Estimates, from a fitted model

# ML-estimated bulk modulus [GPa]; ML-estimated volume per atom [Å³ per atom]; ML-estimated shear modulus [GPa]; ML-estimated melting point T_m [kelvins]; ML-estimated thermal conductivity [W/(m K)]
Mo0.96Co0.04 = 265, 15.4, 120, 2624, 84
SrAl2Si3SnTe8 = 27.0, 31, 15, 973, 0.70
Cu2Cd(H2P2O7)2·2H2O = 49.5, 10.2, 25, 848, 2.12
NaLi0.03Ag2.97Rh2O6 (space group #12) = 108, 12.8, 28, 1104, 1.68
EuGa3Si = 58, 21, 33, 1005, 12.4
Na3SnGe3O9F = 70, 13.4, 30, 1345, 1.99
Al0.5888C0.0512In0.13Ga0.23N = 179, 11.3, 100, 2021, 8.0
CrAsO4 = 93, 11.3, 69, 1600, 8.7
Sb4Mg5Re = 56, 24, 31, 1301, 2.36
Zn0.76Fe0.24Se = 60, 23, 25, 1477, 4.04
Gd0.98Tb0.02Pd3B0.44 = 146, 16.0, 48, 1599, 17.3
Cr9P3C4 = 223, 10.2, 130, 1806, 6.1
Sr(TeO3)2 = 92, 13.9, 39, 1363, 2.17
B2Mo0.23W0.77 = 327, 8.8, 210, 2504, 44.0
Cs0.96Rb0.04AlH4 = 9.5, 19.6, 5.7, 533, 1.96
Cs2Cl4O11 = 11.7, 18.6, 5.9, 396, 1.15
AgCdZn2F7 = 82, 13.0, 26, 1042, 1.74
Rb3CdCl5 = 16.1, 32, 8, 850, 0.88
Pd2Sb2O7 = 160, 12.0, 78, 1491, 9.8
CoPSe3 = 34.4, 21, 20, 1003, 5.2
Mn2Tl1.9Cd0.1O7 (space group #227) = 205, 11.1, 70, 1456, 3.19
AlCrFeRh = 186, 12.9, 90, 1739, 6.7
Sr6S5Se = 53, 28, 34, 2362, 5.5
KAg3(RhO3)2 = 93, 14.1, 26, 1090, 1.51